Machine-learning estimates, not calculations

The Ba–Zn complex (Ba(Al)–Zn(Al)) in rhombohedral perovskite LAO was studied in ML-HSE06, where its complex binding energy for Ba(Al)^{×} + Zn(Al)′ -> (Ba(Al)-Zn(Al))′ (energy released on pairing) equals 0.28 eV.

Within surrogate HSE06, the Ag–Cl complex (Ag(Al)–Cl(i)) in sapphire (aluminum oxide) (remark: shallow levels aren't counted) is found to have an E(−2/−3) - E_VBM of 5.28 eV.

Within surrogate HSE06, the Mg–Re complex (Mg(Hf)–Re(Hf)) in m-hafnia is found to have a complex binding energy for Fermi energy at the conduction band edge (energy released on pairing) of -0.89 eV.

Be on Si's site next to Pd on C's site in 4H-SiC in P63mc was studied in surrogate HSE06 (remark: shallow levels aren't counted), where its E(−1/−2) - E_VBM equals 2.54 eV.

Within ML-predicted HSE06, C on Se's site next to O on Se's site in zinc-blende ZnSe in F-43m (remark: shallow levels aren't counted) is found to have an E(−1/−2) - E_VBM of 1.08 eV.

In on Ge's site next to interstitial F in zinc-blende SiGe in F-43m (an ordered alloy) was studied in ML-estimated HSE06 (remark: shallow levels aren't counted), where its E(0/−2) - E_VBM equals 0.77 eV.

Within ML-predicted HSE06, a vacancy of Ga next to interstitial Na in β-Ga2O3 in C2/m is found to have a complex binding energy for Va(Ga)′ + Na(i)^{•} -> (Va(Ga)-Na(i))^{×} (energy released on pairing) of 1.63 eV.

The Te–H complex (Te(O)–H(i)) in B1 magnesia was studied in ML-estimated HSE06, where its complex binding energy for Te(O)^{••••} + H(i)^{•} -> (Te(O)-H(i))^{•••••} (energy released on pairing) equals -0.93 eV.

The Fe–Y complex (Fe(Ga)–Y(Ga)) in wurtzite gallium(III) nitride in #186 was studied in estimated HSE06 (remark: shallow levels aren't counted), where its E_CBM - E(0/−1) equals 0.5 eV.

Co hopping between interstitial positions in α-quartz germania in #152 (q=+1) was studied in surrogate r²SCAN, where its migration barrier equals 0.29 eV.

Within surrogate HSE06, the Sr–Fe complex (Sr(Ga)–Fe(i)) in IGZO in #10 (atomically ordered alloy) is found to have a complex binding energy for Sr(Ga)′ + Fe(i)^{•} -> (Sr(Ga)-Fe(i))^{×} (energy released on pairing) of 0.56 eV.

The O–F complex (O(C)–F(i)) in diamond (carbon) was studied in ML-predicted HSE06, where its complex binding energy for neutral defects (energy released on pairing) equals 5.83 eV.